Surrogate-model predictions

ML-estimated HSE06 run on silicon, 1NN complex of N on the Si sublattice with Ag on the Si sublattice finished: binding energy, neutral complex from neutral partners = 1.88 eV
ML-predicted HSE06 run on wurtzite GaN in P63mc, La_Ga-Si_N complex (remark: shallow levels aren't counted) finished: charge transition level (+1/0) below the conduction band minimum = 1.87 eV
ML-estimated HSE06 run on 4H-SiC, Mg-on-Si substitution adjacent to a single Cr interstitial finished: neutral-state association energy = 4.46 eV
ML-HSE06 run on monoclinic HfO2, interstitial N atom and an extra Li atom between lattice sites on neighbouring sites finished: energy released by the reaction Li_i(+1) + N_i(+3) → Li_i–N_i(+4) = -0.15 eV
surrogate r2SCAN meta-GGA run on WSe2 in P63/mmc, vanadium migration by the interstitial mechanism, bulk 2H, charge +2 finished: migration barrier = 1.45 eV
surrogate HSE06 run on Al2O3 in R-3c, Te_O bound to a nearest-neighbour O vacancy, q = 0, corundum finished: long-range migration barrier = 5.06 eV
estimated HSE06 run on quartz (SiO2) in P3221, Ga at a Si site paired with Re in place of one Si atom finished: binding energy of the pair in charge state +1 = 2.04 eV
ML-predicted HSE06 run on In0.5Ga0.5As, with In and Ga in alternate (001) planes (the real alloy is mostly random), Be substituting for In in the first coordination shell of the Nb-on-In substitution (remark: shallow levels aren't counted) finished: transition level above valence band (+1/-1) = 0.53 eV
estimated HSE06 run on diamond, one As atom in place of a host C atom and a single O interstitial on neighbouring sites (remark: shallow levels aren't counted) finished: E_C − ε(+1/-1) = 2.61 eV
surrogate HSE06 run on HfZrO4 in Pc, Si on Zr's site next to interstitial Cu, an ordered alloy finished: E_B (neutral) = 1.24 eV
surrogate HSE06 run on ZnTe, Mn_i in the +3 charge state, zinc-blende finished: kinetic barrier to long-range diffusion = 0.88 eV
estimated HSE06 run on wurtzite AlN in P63mc, As atom occupying an Al site paired with As substituting for Al (remark: shallow levels aren't counted) finished: location of ε(+1/0) above the valence band edge = 3.09 eV
ML-predicted HSE06 run on alpha-quartz GeO2 in P3121, nearest-neighbor pair of a Lu_Ge substitution and La on the Ge site finished: binding energy for E_F pinned at the host's own trapped hole's level = -1.85 eV
ML-predicted HSE06 run on zinc-blende AlAs, substitutional F on the As sublattice paired with W in place of one Al atom (remark: shallow levels aren't counted) finished: +2/+1 level, VBM-referenced = 0.49 eV
ML-HSE06 run on ZB InP, As_In-H_i pair finished: binding energy for As_In(0) + H_i(+1) → As_In–H_i(+1) = 1.25 eV
surrogate HSE06 run on monoclinic Ga2O3, one Zn atom in place of a host Ga atom adjacent to interstitial Fe finished: binding energy (positive if they attract) (Zn_Ga(-1) + Fe_i(+2) → Zn_Ga–Fe_i(+1)) = 1.25 eV